Calculated results with some random noise added

approximate HSE06 run on C (Fd-3m), first-neighbour pair formed by P on the C sublattice and S substituting for C (remark: P_C–S_C(+3) may not be converged) finished: CBM-referenced depth of ε(+3/+2) = 3.96 eV
approximate HSE06 run on 4H-silicon carbide, vanadium on the Si site next to F in an interstitial position finished: (-/2-) level's depth below the conduction band minimum = 1.09 eV
approximate HSE06 run on c-BN, 1NN complex of substitutional S on the N site with O on the N sublattice finished: ε(+2/0) measured down from the conduction band edge = 1.57 eV
approximate HSE06 run on InGaZnO4 (P2/m), V_In-V_O pair, an ordered alloy finished: transition level below conduction band (0/-1) = 1.57 eV
approximate HSE06 run on wurtzite GaN (P63mc), As_N-V_N pair finished: E_C − ε(+1/0) = 0.8 eV
approximate HSE06 run on sinoite (Si2N2O), O on the N site beside O on the N site (remark: the host may rearrange around O_N–O_N(0)) finished: depth of the +2/0 level below the CBM = 3.4 eV
approximate HSE06 run on 2H-WSe2, Cl on the Se site (remark: at or just beyond a band edge in HSE06) finished: 0/-1 thermodynamic level below the CBM = -0.64 eV
approximate HSE06 run on ZB GaAs, N on As's site next to interstitial Li (remark: the host may rearrange around N_As–Li_i(-1)) finished: depth of the +1/-1 level below the CBM = 0.05 eV
approximate HSE06 run on cubic Y2O3 (Ia-3), complex of a vacancy on the Y site and a H_i interstitial (remark: the host may rearrange around v_Y–H_i(+1)) finished: E_C − ε(+1/-2) = 4.03 eV
approximate HSE06 run on monoclinic HfO2, complex of Al in place of one Hf atom and a La atom occupying a Hf site (remark: the host may rearrange around Al_Hf–La_Hf(0)) finished: CBM-referenced depth of ε(0/-2) = 3.94 eV
approximate HSE06 run on zinc-blende SiGe, B in place of one Si atom paired with a Si vacancy, an ordered alloy (remark: B_Si–v_Si can rearrange into a lower defect) finished: distance of the -1/-2 level below the conduction band = 0.27 eV
approximate HSE06 run on β-Ga2O3, substitutional Zn on the Ga sublattice beside C substituting for O finished: distance of the +3/0 level below the conduction band = 1.77 eV
approximate HSE06 run on sapphire (Al2O3), Zr at a site normally held by Al paired with one H atom in an interstitial position at nearest-neighbour distance finished: +2/0 level below the conduction band minimum = 4.62 eV
approximate HSE06 run on wurtzite AlN, B_Al-Ga_Al complex finished: E_C − ε(+1/0) = 5.21 eV
approximate HSE06 run on bixbyite In2O3 (Ia-3), C on the O site paired with C on the O site (remark: C_O–C_O(+6) may not be converged; a level of C_O–C_O may be missing) finished: transition level below conduction band (+6/+4) = 2.42 eV